Properties predicted by machine learning for materials that may not exist (not calculations).

[ML-r2SCAN meta-GGA] HfZn4SnO8 [C2/m], at 300 K: lattice thermal conductivity without isotope scattering = 11 W/mK
[ML-r2SCAN meta-GGA] Mg2AlH7 [No. 15], at 300 K: lattice thermal conductivity without isotope scattering = 8 W/mK
[ML-r²SCAN+rVV10] Be10Zn2GaAgTe14 [No. 2], at 300 K: lattice thermal conductivity without isotope scattering = 6 W/mK
[ML-r2SCAN meta-GGA] MnTaO3 [No. 167], temperature: 300: average lattice thermal conductivity κ_L at 300 K without isotope scattering (Boltzmann transport equation, r2SCAN) = 5 W/mK
[ML-r2SCAN meta-GGA] CdBeSe2 [No. 33], at 300 K: lattice thermal conductivity without isotope scattering = 7 W/mK
[ML-r2SCAN meta-GGA] BaCa2Sb4O13 [No. 5]: average lattice thermal conductivity κ_L at 300 K without isotope scattering (Boltzmann transport equation, r2SCAN) = 4 W/mK
[ML-r²SCAN+U] Ni2LuO5 [No. 15], at 300 K: lattice thermal conductivity without isotope scattering = 7 W/mK
[ML-r²SCAN+rVV10] CdInPS [No. 160]: average lattice thermal conductivity κ_L at 300 K without isotope scattering (Boltzmann transport equation, r2SCAN) = 18 W/mK
[ML-r²SCAN+rVV10] Mg2In2SeS4 [No. 164], at 300 K: lattice thermal conductivity without isotope scattering = 6 W/mK
[ML-r²SCAN+rVV10] BeAlCrSe4 [No. 74], temperature: 300: average lattice thermal conductivity κ_L at 300 K without isotope scattering (Boltzmann transport equation, r2SCAN) = 14 W/mK
[ML-r²SCAN+rVV10] Y6Sc2Zn3Se15 [No. 227]: average lattice thermal conductivity κ_L at 300 K without isotope scattering (Boltzmann transport equation, r2SCAN) = 3.2 W/mK
[ML-r2SCAN meta-GGA] CsTi2SbO6 [P-1]: average lattice thermal conductivity κ_L at 300 K without isotope scattering (Boltzmann transport equation, r2SCAN) = 1.9 W/mK
[ML-r2SCAN meta-GGA] Al5As3Te3 [No. 8], temperature: 300: average lattice thermal conductivity κ_L at 300 K without isotope scattering (Boltzmann transport equation, r2SCAN) = 12 W/mK
[ML-r²SCAN+rVV10] Ba4Mg2InSi2Se6 [No. 8], at 300 K: lattice thermal conductivity without isotope scattering = 1.2 W/mK
[ML-r²SCAN+U] Mg3(PO4)2 [P21/c], at 300 K: lattice thermal conductivity without isotope scattering = 8 W/mK
[ML-r2SCAN meta-GGA] Mg4AuTi5O16 [No. 1], temperature: 300: average lattice thermal conductivity κ_L at 300 K without isotope scattering (Boltzmann transport equation, r2SCAN) = 5 W/mK